Predictions of a model fitted to DFT for possibly hypothetical materials.

ML-r2SCAN+rVV10 run on cubic ScPdSb(110)/TiO2(101) [I41/amd] interface (remark: this method failed a lab check) finished: ideal work of separation (W_sep) = 1.18 J/m^2
ML-r2SCAN+rVV10 run on Fm-3m CaSe(100) on Fm-3m HgF2(111) (remark: this method failed a lab check) finished: ideal work of separation (W_sep) = 1.25 J/m^2
ML-r2SCAN+rVV10 run on rhombohedral Bi(01-12)/stannite-type Ag2ZnSnS4(001) interface (remark: this method failed a lab check) finished: ideal work of separation (W_sep) = 0.50 J/m^2
ML-r2SCAN+rVV10 run on orthorhombic MgB4(101)/monoclinic TiS3(001) interface (remark: this method failed a lab check) finished: ideal work of separation (W_sep) = 1.53 J/m^2
ML-r2SCAN+rVV10 run on rutile-type CoF2(101)/C54 RuAl2(001) interface (remark: this method failed a lab check) finished: ideal work of separation (W_sep) = 1.61 J/m^2
ML-r2SCAN+rVV10 run on tetragonal MoO2(100)/trigonal PtSe2(0001) interface (remark: this method failed a lab check) finished: ideal work of separation (W_sep) = 0.24 J/m^2
ML-r2SCAN+rVV10 run on P4/nmm SmSF(001) on Fd-3m C(110), fit 2 (remark: this method failed a lab check) finished: ideal work of separation (W_sep) = 1.18 J/m^2
ML-r2SCAN+rVV10 run on rhombohedral Ni3S2(10-11)/orthorhombic FeAl6(001) interface (remark: this method failed a lab check) finished: ideal work of separation (W_sep) = 2.19 J/m^2
ML-r2SCAN+rVV10 run on tetragonal Mo2N(101)/orthorhombic Sr3Sn2O7(100) interface, coincidence cell 2 (remark: this method failed a lab check) finished: ideal work of separation (W_sep) = 1.71 J/m^2
ML-r2SCAN+rVV10 run on P21/c Pt5Se4(001) on R-3c Al2O3(01-12), fit 2 (remark: this method failed a lab check) finished: ideal work of separation (W_sep) = 0.66 J/m^2
ML-r2SCAN+rVV10 run on AlB2-type ThNi2(10-10)/rhombohedral MoS2(0001) interface (remark: this method failed a lab check) finished: ideal work of separation (W_sep) = 1.87 J/m^2
ML-r2SCAN+rVV10 run on cubic perovskite KMgH3(110)/hexagonal CrSb(10-10) interface (remark: this method failed a lab check) finished: ideal work of separation (W_sep) = 1.21 J/m^2